Machine-learning estimates for known or invented materials (not first-principles results)

Within ML-r²SCAN with hybrid band edges, the interface between a-SiO₀.₄₄N₁.₀₄ and single-layer WSe₂ (remark: a learned potential made the glass; this method failed a lab check) is found to have a conduction-edge offset (Si₁O₀.₄₄N₁.₀₄ relative to WSe₂) of 1.57 eV.
Within ML-r²SCAN with hybrid band edges, the interface between a-La₀.₇Ta₀.₃O₁.₈ and Si (remark: a learned potential made the glass; this method failed a lab check) is found to have a conduction-edge offset (La₀.₇Ta₀.₃O₁.₈ relative to Si) of 1.79 eV.
the interface between a-Al₀.₅Zr₀.₅O₁.₂₇N₀.₃₂ and InAs was studied in ML-r²SCAN with hybrid band edges (remark: a learned potential made the glass; this method failed a lab check), where its conduction-edge offset (Al₀.₅Zr₀.₅O₁.₂₇N₀.₃₂ relative to InAs) equals 2.80 eV.
Within ML-r²SCAN with hybrid band edges, the interface between a-Sc₀.₈B₀.₂O₀.₆N₀.₆ and GaN (remark: a learned potential made the glass; this method failed a lab check) is found to have a conduction-edge offset (Sc₀.₈B₀.₂O₀.₆N₀.₆ relative to GaN) of 1.13 eV.
the interface between a-Be₀.₉Ge₀.₁O₁.₁ and 4H-SiC was studied in ML-r²SCAN with hybrid band edges (remark: a learned potential made the glass; this method failed a lab check), where its conduction-edge offset (Be₀.₉Ge₀.₁O₁.₁ relative to 4H-SiC) equals 1.54 eV.
amorphous Tm2O3 on monolayer MoTe2 was studied in ML-r²SCAN with hybrid band edges (remark: a learned potential made the glass; this method failed a lab check; 4f levels left out), where its conduction-edge offset (Tm₂O₃ relative to MoTe₂) equals 2.65 eV.
Within ML-r²SCAN with hybrid band edges, the interface between a-B₀.₇P₀.₃O₁.₈ and InGaAs₂ (remark: a learned potential made the glass; this method failed a lab check) is found to have a conduction-edge offset (B₀.₇P₀.₃O₁.₈ relative to InGaAs₂) of 5.06 eV.
amorphous Al0.6B0.4O1.5 on 3C-SiC was studied in ML-r²SCAN with hybrid band edges (remark: a learned potential made the glass; this method failed a lab check), where its conduction-edge offset (Al₀.₆B₀.₄O₁.₅ relative to 3C-SiC) equals 3.01 eV.